{"compound": "V4CrRh", "space_group": "Cmmm", "method": "ML-r²SCAN", "largest atom-resolved magnetic moment [Bohr magnetons]": 1.16}
{"compound": "triclinic La6H16CuCl10O8", "space_group": "P-1, triclinic", "method": "ML-r2SCAN+rVV10 shifted to the HSE06 gap", "estimated onset energy in excess of the band gap Eg [eV]": 0.632}
{"compound": "Nb2Mo7PbO27", "space_group": "P1", "method": "ML-r2SCAN+rVV10", "saturation magnetization [T]": 0.004}
{"compound": "monoclinic MnNi6Pd", "space_group": "C2/m, monoclinic", "method": "ML-r²SCAN", "bulk modulus [GPa]": 195}
{"compound": "Y3Pt2Hg3", "space_group": "P-62m", "method": "ML-r²SCAN", "net magnetic moment μ [Bohr magnetons per atom]": 0.000}
{"compound": "rhombohedral AgInO2 (01-12) grown on tetragonal InGaSb2 (100) [zincblende (110)], fit 2", "method": "ML-r2SCAN+rVV10 with HSE06 band edges", "CBM of the film relative to the substrate [eV]": -0.24}
{"compound": "monoclinic MoPtIr4", "space_group": "C2/m, monoclinic", "method": "ML-r²SCAN", "ΔEf with SOC [eV/atom]": -0.18}
{"compound": "monoclinic Ag2PtF8", "space_group": "C2/m, monoclinic", "method": "ML-r2SCAN+rVV10", "average speed of sound [km/s]": 1.65}